{"compound": "TaTiTbN4", "space_group": "P21/c", "method": "ML-r2SCAN meta-GGA", "mean electron mass [m_e]": 0.50}
{"compound": "SnCa3Li7Te6Se2", "space_group": "R-3", "method": "ML-r2SCAN meta-GGA", "mean electron mass [m_e]": 1.16}
{"compound": "SnCa3Te4", "space_group": "Cmmm", "method": "ML-r2SCAN+rVV10", "mean electron mass [m_e]": 0.35}
{"compound": "Na2Mg2(C2O4)3·2H2O", "space_group": "P21/c", "method": "ML-r2SCAN+rVV10", "mean electron mass [m_e]": 8.0}
{"compound": "Lu2TiO5", "space_group": "Cmcm", "method": "ML-r2SCAN meta-GGA", "mean electron mass [m_e]": 4.7}
{"compound": "Cs2KNaI4", "space_group": "Imm2", "method": "ML-r2SCAN+rVV10", "mean electron mass [m_e]": 0.36}
{"compound": "MgBNF5", "space_group": "Pbca", "method": "ML-r2SCAN+rVV10", "mean electron mass [m_e]": 22.9}
{"compound": "AgCaAsO4", "space_group": "I4/mmm", "method": "ML-r2SCAN meta-GGA", "mean electron mass [m_e]": 0.40}
{"compound": "KIBr4", "space_group": "C2/c", "method": "ML-r2SCAN+rVV10", "mean electron mass [m_e]": 2.32}
{"compound": "C16H14BrNO2", "space_group": "P21", "method": "ML-r2SCAN+rVV10", "mean electron mass [m_e]": 7.0}
{"compound": "CdFr2I2Cl2", "space_group": "P-1", "method": "ML-r2SCAN+rVV10", "mean electron mass [m_e]": 0.43}
{"compound": "Ra2PoO4", "space_group": "I4/mmm", "method": "ML-r2SCAN meta-GGA", "mean electron mass [m_e]": 0.250}
{"compound": "CsLaSiMoO7", "space_group": "P21/m", "method": "ML-r2SCAN meta-GGA", "mean electron mass [m_e]": 7.2}
{"compound": "Rb3CrO4", "space_group": "Fmm2", "method": "ML-r2SCAN+U", "mean electron mass [m_e]": 10.2}
{"compound": "C16H14GaN6F4", "space_group": "P-1", "method": "ML-r2SCAN+rVV10", "mean electron mass [m_e]": 8.4}
{"compound": "In3Zn6Al12As19", "space_group": "R3", "method": "ML-r2SCAN+rVV10", "mean electron mass [m_e]": 0.159}